Neural-network predictions for known or invented materials.

Compound  Method  Density [g/cm³]
amorphous Se27Si13Ge15S45  an ML model of a learned potential  2.57
As7Ge10Se23Te60 glass  an ML model of a learned potential  5.15
amorphous Ge28Si5Te67  an ML model of a learned potential  5.15
Ti0.44Si0.2Ta0.18La0.18O2 glass  an ML model of a learned potential  5.00
Ge20S37Se43 glass  an ML model of a learned potential  3.18
Si0.54Mg0.44Ti0.02O1.56 glass  an ML model of a learned potential  2.55
As61Ge10Se29 glass  an ML model of a learned potential  4.42
Ta0.81Al0.19OxNy glass (N/(N+O) = 0.19)  an ML model of a learned potential  6.09
As6Ga6S18Se70 glass  an ML model of a learned potential  3.83
Ti0.53Ta0.36Sr0.06Si0.05O2.12 glass  an ML model of a learned potential  5.28
Si0.71Ta0.29OxNy glass (N/(N+O) = 0.38)  an ML model of a learned potential  4.28
amorphous Al75Si18Ta7 oxide  an ML model of a learned potential  3.26
amorphous As13Te37Ge50  an ML model of a learned potential  5.24
amorphous Al52Si32Ta8Sr8 oxide  an ML model of a learned potential  3.23
Ga6S86Sb8 glass  an ML model of a learned potential  2.55
amorphous As20Sb25Si7Se48  an ML model of a learned potential  4.64
Ge9Sb41Se50 glass  an ML model of a learned potential  5.18
Ga25Sb8Se35Si7Te25 glass  an ML model of a learned potential  4.74
As15Se18Si67 glass  an ML model of a learned potential  3.57
Si0.7Al0.19Y0.11O1.85 glass  an ML model of a learned potential  2.58
Ge35S56Si9 glass  an ML model of a learned potential  2.96
amorphous Al72La25Si3 oxide  an ML model of a learned potential  3.96
amorphous Mg53Si28Al19 oxide  an ML model of a learned potential  2.76
As38Ge16Se37Te9 glass  an ML model of a learned potential  4.44